ML-r2SCAN+rVV10 gives amorphous (In2O3)0.575(TeO2)0.425 (remark: a learned potential made the glass) a Young's modulus of 84 GPa.

ML-r2SCAN+rVV10 predicts that amorphous (SnO2)0.503(In2O3)0.21(La2O3)0.189(ZnO)0.098 (remark: a learned potential made the glass) has a Young's modulus of 101 GPa.

ML-r2SCAN+rVV10 predicts that amorphous C75Si23H2 at 1.914 g/cm³ (remark: a learned potential made the glass) has a Young's modulus of 138 GPa.

ML-r²SCAN predicts that amorphous Fe49Hf22B29 (at.%) (remark: a learned potential made the glass; the modulus is about 15% above a fully relaxed glass's) has a Young's modulus of 167 GPa.

ML-r2SCAN+rVV10 predicts that amorphous (B2O3)0.342(CaO)0.497(TiO2)0.161 (remark: a learned potential made the glass) has a Young's modulus of 63 GPa.

ML-r2SCAN+rVV10 predicts that amorphous (TiO2)0.693(Ta2O5)0.17(Nb2O5)0.137 (remark: a learned potential made the glass) has a Young's modulus of 100 GPa.

ML-r2SCAN+rVV10 gives amorphous Si55N45 (density 2.717 g/cm³) (remark: a learned potential made the glass) a Young's modulus of 199 GPa.

ML-r2SCAN+rVV10 gives amorphous Ge21Sb4Te43Se32 (at.%) (remark: a learned potential made the glass) a Young's modulus of 17.5 GPa.

ML-r2SCAN+rVV10 predicts that amorphous Si0.61Al0.33Y0.06O0.72N0.72 (remark: a learned potential made the glass) has a Young's modulus of 170 GPa.

ML-r2SCAN+rVV10 predicts that amorphous (Ga2O3)0.361(ZnO)0.49(SnO2)0.15 (remark: a learned potential made the glass) has a Young's modulus of 108 GPa.

ML-r2SCAN+rVV10 predicts that amorphous (SiO2)0.739(Al2O3)0.085(TiO2)0.125(P2O5)0.051 (remark: a learned potential made the glass) has a Young's modulus of 67 GPa.

ML-r2SCAN+rVV10 gives amorphous Hf0.76W0.2Zr0.04O2.01N0.13 (remark: a learned potential made the glass) a Young's modulus of 119 GPa.

ML-r2SCAN+rVV10 gives amorphous Al45N11H44 (at.%, density 3.483 g/cm³) (remark: a learned potential made the glass) a Young's modulus of 359 GPa.

ML-r²SCAN gives amorphous Co66Zr16Mo11B7 (remark: a learned potential made the glass; the modulus is about 15% above a fully relaxed glass's) a Young's modulus of 141 GPa.

ML-r²SCAN gives amorphous Ti82Mo13Pd5 (at.%) (remark: a learned potential made the glass; the modulus is about 15% above a fully relaxed glass's) a Young's modulus of 91 GPa.

ML-r2SCAN+rVV10 predicts that amorphous As24S51Se25 (remark: a learned potential made the glass) has a Young's modulus of 12.4 GPa.

ML-r2SCAN+rVV10 predicts that amorphous Hf0.85Al0.09Sr0.06O0.57N0.89 (remark: a learned potential made the glass) has a Young's modulus of 155 GPa.

ML-r2SCAN+rVV10 predicts that amorphous Zn7Ge47Se46 (at.%) (remark: a learned potential made the glass) has a Young's modulus of 36.0 GPa.

ML-r²SCAN predicts that amorphous B46P27Co27 (remark: a learned potential made the glass; the modulus is about 15% above a fully relaxed glass's) has a Young's modulus of 166 GPa.

ML-r2SCAN+rVV10 gives amorphous (Al2O3)0.439(BaO)0.489(ZrO2)0.072 (remark: a learned potential made the glass) a Young's modulus of 72 GPa.

ML-r2SCAN+rVV10 gives amorphous In65Sn24Al8Zn3 oxide (remark: a learned potential made the glass) a Young's modulus of 114 GPa.

ML-r²SCAN gives amorphous Ni52Au25P23 (at.%) (remark: a learned potential made the glass; the modulus is about 15% above a fully relaxed glass's) a Young's modulus of 86 GPa.

ML-r2SCAN+rVV10 gives Si0.92Y0.08O0.674N0.858 glass (remark: a learned potential made the glass) a Young's modulus of 167 GPa.

ML-r2SCAN+rVV10 predicts that amorphous Ge18Te37Se45 (at.%) (remark: a learned potential made the glass) has a Young's modulus of 16.1 GPa.

ML-r2SCAN+rVV10 gives amorphous B55C17N28 (at.%, density 2.186 g/cm³) (remark: a learned potential made the glass) a Young's modulus of 219 GPa.

ML-r2SCAN+rVV10 gives amorphous (Al2O3)0.72(Nb2O5)0.25(Bi2O3)0.03 (remark: a learned potential made the glass) a Young's modulus of 132 GPa.

ML-r2SCAN+rVV10 gives amorphous Al15Sb38Te47 (at.%) (remark: a learned potential made the glass) a Young's modulus of 25.4 GPa.

ML-r²SCAN predicts that amorphous Co40Fe18Hf14B28 (at.%) (remark: a learned potential made the glass; the modulus is about 15% above a fully relaxed glass's) has a Young's modulus of 185 GPa.

ML-r2SCAN+rVV10 gives amorphous Si0.69Zr0.12Y0.1Al0.09O1.41N0.33 (remark: a learned potential made the glass) a Young's modulus of 104 GPa.

ML-r2SCAN+rVV10 predicts that amorphous P86Si14 oxynitride with 18% N (remark: a learned potential made the glass) has a Young's modulus of 71 GPa.

ML-r2SCAN+rVV10 predicts that amorphous (HfO2)0.71(Nb2O5)0.232(Y2O3)0.058 (remark: a learned potential made the glass) has a Young's modulus of 117 GPa.

ML-r2SCAN+rVV10 predicts that amorphous Si56C44 (density 2.317 g/cm³) (remark: a learned potential made the glass) has a Young's modulus of 163 GPa.